According to ML-r²SCAN, Zn/Zr site exchange in orthorhombic ZnZrPt (space group Pnma, orthorhombic) (charge: 0) has an energy to exchange two nearby atoms of 1.55 eV. According to ML-r²SCAN, Ac/Nb site exchange in monoclinic NbAcO4 (space group P21/c, monoclinic) (charge: 0) has an energy to exchange two nearby atoms of 3.29 eV. According to ML-r²SCAN, Mg and Se on each other's sites in Mg2SeS (space group R3) (charge: 0) has an energy to exchange two nearby atoms of 6.94 eV. According to ML-r2SCAN+rVV10, Ni/Bi site exchange in triclinic NiBi3O6 (space group P-1, triclinic) (charge: 0) has an energy to exchange two nearby atoms of 1.35 eV. According to ML-r²SCAN, Si and Ga on each other's sites in Ga3SiBIr3 (space group R-3m) (charge: 0) has an energy to exchange two nearby atoms of 0.19 eV. According to ML-r²SCAN, N/La site exchange in tetragonal Cu8La4Sr3N4O7 (space group I4/m, tetragonal) (charge: 0) has an energy to exchange two nearby atoms of 7.56 eV. According to ML-r²SCAN, Al and Ag on each other's sites in AgAlS2 (space group I-42d) (charge: 0) has an energy to exchange two nearby atoms of 1.98 eV. At the ML-r²SCAN level, Al and Si on each other's sites in CrAlSi (space group P4/nmm) (charge: 0) shows an energy to exchange two nearby atoms of 0.42 eV. At the ML-r²SCAN level, Li/Sb site exchange in monoclinic Li3SbO4 (space group C2/c, monoclinic) (charge: 0) shows an energy to exchange two nearby atoms of 2.45 eV. At the ML-r²SCAN level, Rh/Zn site exchange in trigonal Ga2ZnRh3 (space group P-3m1, trigonal) (charge: 0) shows an energy to exchange two nearby atoms of 1.90 eV. At the ML-r²SCAN level, Cu/Mn site exchange in orthorhombic MnCuY2Se5 (space group Cmc21, orthorhombic) (charge: 0) shows an energy to exchange two nearby atoms of 0.32 eV. At the ML-r²SCAN level, La/Sn site exchange in tetragonal SnCu2La5 (space group I4/mcm, tetragonal) (charge: 0) shows an energy to exchange two nearby atoms of 1.51 eV. At the ML-r²SCAN level, Al/As site exchange in triclinic AlAs (space group P-1, triclinic) (charge: 0) shows an energy to exchange two nearby atoms of 3.85 eV. At the ML-r²SCAN level, Mo/Cr site exchange in orthorhombic CrMo5 (space group Cmmm, orthorhombic) (charge: 0) shows an energy to exchange two nearby atoms of -0.04 eV. According to ML-r²SCAN, H/Zr site exchange in trigonal Zr3C2H (space group P-3m1, trigonal) (charge: 0) has an energy to exchange two nearby atoms of 6.43 eV. According to ML-r2SCAN+rVV10, Te/Sb site exchange in orthorhombic Al5Sb3Te3 (space group P2221, orthorhombic) (charge: 0) has an energy to exchange two nearby atoms of 0.33 eV. According to ML-r²SCAN, Au and Ge on each other's sites in YAu2Ge (space group Pnma) (charge: 0) has an energy to exchange two nearby atoms of 0.68 eV. According to ML-r²SCAN, Gd/W site exchange in rhombohedral WGd6O12 (space group R-3, rhombohedral) (charge: 0) has an energy to exchange two nearby atoms of 1.88 eV. According to ML-r²SCAN, Ta and Ge on each other's sites in GeTa(PO4)3 (space group R3c) (charge: 0) has an energy to exchange two nearby atoms of 0.62 eV. According to ML-r²SCAN, In/Sc site exchange in cubic ScIn3O6 (space group Ia-3, cubic) (charge: 0) has an energy to exchange two nearby atoms of -0.04 eV. According to ML-r²SCAN, Ce/Ti site exchange in orthorhombic Ti3CeSe (space group Pnma, orthorhombic) (charge: 0) has an energy to exchange two nearby atoms of 1.62 eV. According to ML-r²SCAN, Zn/Si site exchange in orthorhombic Zn2Si (space group Pnma, orthorhombic) (charge: 0) has an energy to exchange two nearby atoms of 0.30 eV. According to ML-r²SCAN, In/Ga site exchange in monoclinic Ga5In3O12 (space group Cm, monoclinic) (charge: 0) has an energy to exchange two nearby atoms of 0.10 eV. At the ML-r²SCAN level, Ag/Hg site exchange in monoclinic HgAg4Ge2S7 (space group Cc, monoclinic) (charge: 0) shows an energy to exchange two nearby atoms of 0.09 eV.